Approximate values from a learned model for known or invented materials (not calculations).

Calculations on BiHf4AsP2 [#187] with ML-r2SCAN meta-GGA yield a predicted energy gap of 0.00 eV.
With ML-r2SCAN+rVV10, we obtain for non-crystalline SiMgON (28.1 at.% Si, 13.8 at.% Mg, 34.3 at.% O and 23.8 at.% N) (remark: a learned potential made the glass) a formation energy E_f of -2.16 eV per atom.
With ML-r2SCAN meta-GGA, we obtain for GaPt4Si [#123] a heat of formation of -0.68 eV per atom.
With ML-r2SCAN meta-GGA, we obtain for Ru2HfRb6O9 [#147] a bulk elastic modulus of 45.3 GPa.